- Ti4RuGa11 (P4mm): ML-DFT (r2SCAN) C_abs/V of a small sphere in water (700–1350 nm) 3.76 μm²/μm³
- La3PtAl3 (C2/m): ML-DFT (r2SCAN) C_abs/V of a small sphere in water (700–1350 nm) 5.30 μm²/μm³
- MgAu4In (F-43m): ML-DFT (r2SCAN) C_abs/V of a small sphere in water (700–1350 nm) 4.28 μm²/μm³
- Pd2CuAl (P4/mmm): ML-DFT (r2SCAN) C_abs/V of a small sphere in water (700–1350 nm) 3.95 μm²/μm³
- Y2VGa3CuPt4 (Cmme): ML-DFT (r2SCAN) C_abs/V of a small sphere in water (700–1350 nm) 5.30 μm²/μm³
- LaHfPdGe2 (I-4m2): ML-DFT (r2SCAN) C_abs/V of a small sphere in water (700–1350 nm) 5.40 μm²/μm³
- SrSb2Au4 (I4/mmm): ML-DFT (r2SCAN) C_abs/V of a small sphere in water (700–1350 nm) 4.82 μm²/μm³
- CrSnSe2 (R-3m): ML-DFT (r2SCAN) C_abs/V of a small sphere in water (700–1350 nm) 7.23 μm²/μm³
- Sr3Mg4Pt4 (Immm): ML-DFT (r2SCAN) C_abs/V of a small sphere in water (700–1350 nm) 5.94 μm²/μm³
- Nb2Mn3Ge (P63/mmc): ML-DFT (r2SCAN) C_abs/V of a small sphere in water (700–1350 nm) 3.65 μm²/μm³
- Ir2Pd3ZnGa4 (P-4m2): ML-DFT (r2SCAN) C_abs/V of a small sphere in water (700–1350 nm) 5.82 μm²/μm³
- Tb4GeSb2N2 (C2/m): ML-r²SCAN+rVV10 C_abs/V of a small sphere in water (700–1350 nm) 4.65 μm²/μm³
- Hf2SnP3 (P-4m2): ML-DFT (r2SCAN) C_abs/V of a small sphere in water (700–1350 nm) 5.86 μm²/μm³
- Tl2V14Cu7Te33Se14 (P3m1): ML-r²SCAN+rVV10 C_abs/V of a small sphere in water (700–1350 nm) 4.70 μm²/μm³
- DyNb2Al4 (I4/mmm): ML-DFT (r2SCAN) C_abs/V of a small sphere in water (700–1350 nm) 5.75 μm²/μm³
- Ti2BeC (Cmcm): ML-DFT (r2SCAN) C_abs/V of a small sphere in water (700–1350 nm) 6.14 μm²/μm³